Machine-learning estimates, not calculations

ML-estimated r2SCAN+rVV10 run on Sc₅Ge₃ (0001) (P6₃/mcm)/PdTe₂ (0001) (P3̄m1) finished: work of separation = 2.3 J/m²
ML-estimated r2SCAN+rVV10 run on Ga₂O₃ (100) (C2/m)/SrBi₂O₄ (100) (C2/m) finished: work of separation = 0.4 J/m²
ML-estimated r2SCAN+rVV10 run on Cmcm VB(010) on Pm-3m YAg(100) finished: work of separation = 3.2 J/m²
ML-estimated r2SCAN+rVV10 run on Pm-3m LaSn3(100) on Fd-3m Ge(111) (remark: this method failed a lab check: work of separation) finished: work of separation = 1.9 J/m²
ML-estimated r2SCAN+rVV10 run on SnNb₂O₆ (100) (C2/c)/AlGaN₂ (100) (Pmc2₁) [wurtzite (11-20)] finished: work of separation = 1.3 J/m²
ML-estimated r2SCAN+rVV10 run on La(111) on KTaO3(110) (cubic perovskite structure) (remark: this method failed a lab check: a work of adhesion's change between two substrates) finished: work of separation = 1.8 J/m²
ML-estimated r2SCAN+rVV10 run on Ca(001) on Nb2O5(100) (B-type pentoxide structure) (remark: this method failed a lab check: a work of adhesion's change between two substrates) finished: work of separation = 2.7 J/m²
ML-estimated r2SCAN+rVV10 run on TaNi₃ (001) (Pmmn)/Cu₃Ge (001) (Pmmn) finished: work of separation = 4 J/m²
ML-estimated r2SCAN+rVV10 run on ScB₂ (112̄0) (P6/mmm)/CdP₂ (100) (Pna2₁) (remark: this method failed a lab check: work of separation) finished: work of separation = 1.8 J/m²
ML-estimated r2SCAN+rVV10 run on Ni (001)/Ni₂Si (100) (Co2Si structure) interface (remark: this method has passed no lab check, and failed one on pairs that react) finished: work of separation = 4.4 J/m²
ML-estimated r2SCAN+rVV10 run on Rb₂O (111) (Fm3̄m)/SnO₂ (100) (P4₂/mnm) finished: work of separation = 0.7 J/m²
ML-estimated r2SCAN+rVV10 run on R-3m HgIn(01-12) on P42/mnm GeO2(110) (remark: this method failed a lab check: work of separation) finished: work of separation = 0.9 J/m²
ML-estimated r2SCAN+rVV10 run on R-3m KHoS2(0001) on R-3m RbDyS2(0001) finished: work of separation = 1.3 J/m²
ML-estimated r2SCAN+rVV10 run on I-42m V3S(100) on Fm-3m BaSe(100) (remark: this method failed a lab check: work of separation) finished: work of separation = 1.4 J/m²
ML-estimated r2SCAN+rVV10 run on Ti₂O (011̄1) (P3̄m1)/Sr₂B₂O₅ (001) (P2₁/c) (remark: this method failed a lab check: work of separation) finished: work of separation = 1.2 J/m²
ML-estimated r2SCAN+rVV10 run on InVO₄ (011) (Cmcm)/BiOBr (001) (P4/nmm) finished: work of separation = 0.3 J/m²
ML-estimated r2SCAN+rVV10 run on Hf (0001) (P6₃/mmc)/TiAl (110) (P4/mmm) finished: work of separation = 3.8 J/m²
ML-estimated r2SCAN+rVV10 run on P-3m1 Pr2O2S(0001) on Pnma YAlO3(110) finished: work of separation = 1.2 J/m²
ML-estimated r2SCAN+rVV10 run on P63/mmc PtSb(10-11) on Pnnm Ti2Se(010) finished: work of separation = 2.9 J/m²
ML-estimated r2SCAN+rVV10 run on Fm-3m YN(100) on F-43m ZnTe(110) finished: work of separation = 0.5 J/m²
ML-estimated r2SCAN+rVV10 run on Pm-3m YAg(110) on Fm-3m BaTe(100) (remark: this method failed a lab check: work of separation) finished: work of separation = 0.8 J/m²
ML-estimated r2SCAN+rVV10 run on ZrNi₃ (101̄0) (P6₃/mmc)/Cr₅B₃ (001) (I4/mcm) finished: work of separation = 5.1 J/m²
ML-estimated r2SCAN+rVV10 run on I4/mmm WSi2(110) on R-3m KYS2(10-14) (remark: this method failed a lab check: work of separation) finished: work of separation = 1.1 J/m²
ML-estimated r2SCAN+rVV10 run on Ta₃Al₂C (110) (P4₁32)/Mo₃Te₄ (112̄0) (R3̄) finished: work of separation = 2.3 J/m²
ML-estimated r2SCAN+rVV10 run on Co₂FeAl (111) (Fm3̄m)/NbP (001) (I4₁md) finished: work of separation = 4.7 J/m²
ML-estimated r2SCAN+rVV10 run on Ti₄O₅ (101) (I4/m)/SrY₂O₄ (100) (Pnma) (remark: this method failed a lab check: work of separation) finished: work of separation = 1.7 J/m²
ML-estimated r2SCAN+rVV10 run on Cmcm NbB(111) on Pmn21 TaIrTe4(001) finished: work of separation = 1.2 J/m²
ML-estimated r2SCAN+rVV10 run on Ni (001)/NiSi₂ (110) (fluorite structure) interface (remark: this method has passed no lab check, and failed one on pairs that react) finished: work of separation = 4.2 J/m²
ML-estimated r2SCAN+rVV10 run on Al (100) (Fm3̄m)/Ca₃SnO (110) (Pm3̄m) (remark: this method failed a lab check: work of separation) finished: work of separation = 1.1 J/m²
ML-estimated r2SCAN+rVV10 run on NbSb₂ (101̄) (C2/m)/YOF (0001) (R3̄m) (remark: this method failed a lab check: work of separation) finished: work of separation = 0.3 J/m²
ML-estimated r2SCAN+rVV10 run on Li (110)/Sn-terminated SrSnO₃ (010) (orthorhombic perovskite structure) interface (remark: this method failed a lab check: a work of adhesion's change between two substrates) finished: work of separation = 3.1 J/m²
ML-estimated r2SCAN+rVV10 run on P4/nmm LaCuOS(001) on Aem2 Bi2TeO5(100) finished: work of separation = 1 J/m²